| compound | theory | remark | electron barrier from the first layer into the second [eV] |
|---|---|---|---|
| PbSnO3–SrZrO3 heterointerface, strained to KNbO3 (001) | an ML model of a dielectric-dependent hybrid + spin-orbit coupling | this method failed a lab check | 1.8 |
| β-AlIn0.25Ga0.75O3–β-Ga2O3 heterointerface, strained to β-Al0.25Ga1.75O3 (010) | an ML model of a dielectric-dependent hybrid + spin-orbit coupling | this method failed a lab check | -0.6 |
| SrHfO3–YSc0.5In0.5O3 heterointerface, strained to Sr0.5Pb0.5SnO3 (001) | an ML model of a dielectric-dependent hybrid + spin-orbit coupling | this method failed a lab check | 0.4 |
| PbZr0.5Ti0.5O3/BaSn0.5Ge0.5O3 on BaZrO3(001) | an ML model of a dielectric-dependent hybrid + spin-orbit coupling | this method failed a lab check | -2.4 |